Neural-network predictions for real and hypothetical materials (not simulated directly).

MoTa2As [#38]
functional: ML-r²SCAN
enthalpy of formation: -0.30 eV per atom

P-3m1 AgScSe2(10-10) deposited on I4_1/a BaI2O4(110)
functional: ML-r²SCAN+rVV10
remark: this method failed a lab check
interface separation energy: 0.70 J/m2

Th3Ca6Te4S8 [#65]
functional: ML-HSE
high-frequency dielectric constant: 5.46

largely disordered Ru3Ti on amorphous SiO2
functional: ML-r²SCAN
remark: a learned potential made the glass; this method failed a lab check
effective work function (EWF): 4.25 eV

Fm-3m SrF2(111) on R-3m KYS2(0001)
functional: ML-r²SCAN+rVV10 with HSE06 band edges
hole barrier from SrF2 into KYS2: -6.22 eV

Sn5Ga2Y4As [#69]
functional: ML-r²SCAN
plasma frequency ω_p: 3.87 eV

ScMgGeAu [#216]
functional: ML-r²SCAN
intrinsic resistivity at 300 K: 29.2 μΩ cm

PdSn contact on AlGaN2(10-10)
functional: ML-r²SCAN with HSE06 band edges
remark: this method failed a lab check
Schottky barrier height for electrons: 2.14 eV

Zr5V3 [I4/mcm]
functional: ML-r²SCAN, quasi-harmonic to first order
α_V/3 at 300 K (r2SCAN): 8.5 10⁻⁶/K

KGeNbO5 [#15]
functional: ML-HSE
predicted band gap: 4.53 eV

1L PdS2 on a Zn(0001) electrode
functional: ML-r²SCAN+rVV10 with HSE06 band edges
remark: this method failed a lab check
Schottky barrier height for electrons: 0.49 eV

Ba0.5Sr0.5HfO3/PbHfO3 on CaTiO3(001)
functional: an ML model of a dielectric-dependent hybrid with spin–orbit coupling
remark: this method failed a lab check
electron barrier from Ba0.5Sr0.5HfO3 into PbHfO3: -1.64 eV